Approximate values: calculated results with some random noise added.

Using approximate r2SCAN, we find that the interfacial segregation energy (Ge bulk reference) for N replacing Ge or Si at the interface between Ge and the Si(111) substrate (at a coverage of 1.95 × 10¹⁴ atoms cm⁻²) (remark: another sort of site lies lower) is about -0.6 eV.
Our approximate HSE06 estimate of the metastable donor ionization energy (+/0) for the C-F pair (C_Ge–F_i) in diamond-cubic germanium is about -0.12 eV.
[approximate HSE06] The complex binding energy (positive means attraction) for neutral pair from neutral constituents for the As-Be pair (As_N–Be_Ga) in wurtzite gallium(III) nitride (remark: As_N–Be_Ga can rearrange into a lower defect) is about 2.0 eV.
Density functional theory with approximate HSE06 puts the metastable (0/-) charge transition level below the CBM for the B-vacancy pair (B_Ga–V_As) in ZB gallium(III) arsenide (remark: the host may rearrange around B_Ga–v_As(-1); B_Ga–v_As can rearrange into a lower defect) at 0.65 eV.
What does approximate r2SCAN give for the grain boundary segregation free energy of Sc in an hcp Co matrix (T = 850 K)? about -0.71 eV.
Density functional theory with approximate r2SCAN+rVV10 with HSE06 band edges puts the hole barrier height for Pm-3m RuAl(110) on R-3 MgPdF6(01-12) (remark: this method failed a lab check: a barrier's change between two metals on one substrate) at about 3.00 eV.
Question: For the C-Y pair (C_O–Y_Zr) in ordered Hf0.5Zr0.5O2 (#7, long-range-ordered alloy), what is the metastable acceptor ionization energy (0/-) in approximate r2SCAN? Answer: 2.7 eV.
For the complex binding energy (positive means attraction) for Al_Hf⁻ + Si_Hf²⁻ ⇌ (Al_Hf–Si_Hf)³⁻ for the Al-Si pair (Al_Hf–Si_Hf) in ordered Hf0.5Zr0.5O2 (#7, long-range-ordered alloy) (remark: some electrons of Al_Hf–Si_Hf(-3) may be the host's own; some electrons of Si_Hf(-2) may be the host's own), the approximate r2SCAN value is about 0.36 eV.
The value we adopt for the approximate r2SCAN ideal work of separation with unrelaxed surfaces of crystalline TaYN2 in contact with a-ZrO2, with 7 O/nm² at the interface (remark: a learned potential made the glass) is about 4.18 J m-2.
Checked the approximate r2SCAN with HSE06 band edges hole barrier height for a Pd3P/4H-SiC(000-1) Schottky junction (remark: this method failed its lab check) and got about 2.29 eV.
The short answer is that the approximate HSE06 complex binding energy (positive means attraction) for neutral pair from neutral constituents for Sn on Si's site next to interstitial Si in diamond cubic Si (Fd-3m) is about 0.02 eV.
The approximate r2SCAN interfacial segregation energy (Si bulk reference) for In in place of Ge or Si at the interface of Si0.5Ge0.5 on Si(111) (1.95×10¹⁴ per cm²) (remark: the alloy is an ordered stand-in) is about -0.19 eV.
The entry for B migration by the vacancy mechanism in Sc2O3 (Ia-3, bixbyite, on Sc's site, paired with a vacancy of Sc, charge -3) records the approximate HSE06 energy of the highest saddle point for an impurity jump as 2.07 eV.
Note that the approximate HSE06 with spin–orbit coupling change in electron barrier height (ΔΦ_B,n) for an amorphous Ti0.33(Si,Ge)0.67 contact on Si0.5Ge0.5 (sample 4) with the Ge atom at site 4 of layer 2 (coordinated to 1 Ti, 3 Ge and 1 Si) replaced by Sn is about 0.01 eV.
